Approximate values: calculated results with some random noise added.

The approximate hybrid DFT (HSE06) value of the (0/-) thermodynamic transition level below the conduction band edge for a vacancy on the nitrogen sublattice (V(N)) in h-boron nitride is about 1.02 eV.
With the approximate hybrid DFT (HSE06) functional, the (2+/+) thermodynamic transition level below the conduction band edge for a lanthanum substitutional on hafnium neighboring a vacancy on the oxygen sublattice (La(Hf)–V(O)) in baddeleyite-type hafnium dioxide works out to about 5.82 eV.
Note that the approximate hybrid DFT (HSE06) pairing energy for neutral defects (positive = bound) for an aluminum substitutional on silicon neighboring a hydrogen interstitial defect (Al(Si)–H(i)) in alpha-quartz silicon dioxide is about 6.46 eV.
For a system consisting of As substituting for Si in plane 2 (site 1, 4 Si neighbors) at the a-Ti0.50Si0.50/Si interface, sample 14, the approximate r²SCAN (VASP, relaxed, k points: 4) bulk-to-site segregation energy is about -0.6 eV.
What does approximate DFT (r2SCAN) give for the pairing energy for (N(O)–Y(Hf))^{4+} from N(O)^{5+} + Y(Hf)^{-} (positive = bound) of a nitrogen substitutional on oxygen neighboring an yttrium substitutional on hafnium (N(O)–Y(Hf)) in ordered Hf0.5Zr0.5O2 (Pc, monoclinic, alloy in an ordered configuration) (remark: the host may rearrange around N_O–Y_Hf(+4); N_O–Y_Hf(+4) may not be converged; the host may rearrange around N_O(+5); N_O(+5) may not be converged)? 1.63 eV.
For reference, the approximate DFT (r2SCAN) work of adhesion Wad for rigid separation for a W3Cr electrode on a-SiO2 (remark: a learned potential made the glass) is 2.1 J/m2.
Going by approximate DFT (r2SCAN), the upper bound on the 3D migration barrier for silver diffusing interstitially in polar orthorhombic hafnium dioxide (Pca21, orthorhombic, neutral, unpaired electrons: 1) should be about 2.10 eV.
Density functional theory with approximate hybrid DFT (HSE06) puts the interfacial segregation energy relative to bulk In0.5Ga0.5P for F as an interstitial at the interface of In0.5Al0.5P on In0.5Ga0.5P(001) (1.55×10¹⁴ per cm²) at -0.7 eV.
According to approximate hybrid DFT (HSE06), the pairing energy for (La(Hf)–N(O))^{2-} from La(Hf)^{-} + N(O)^{-} (positive = bound) for a lanthanum substitutional on hafnium neighboring a nitrogen substitutional on oxygen (La(Hf)–N(O)) in HfO2 (hafnium dioxide) (Pca21, orthorhombic) equals about -0.47 eV.
What does approximate DFT (r2SCAN) give for the ΔEm for 3D migration of O migration by the interstitial mechanism in Cu (Fm-3m, fcc)? 0.59 eV.
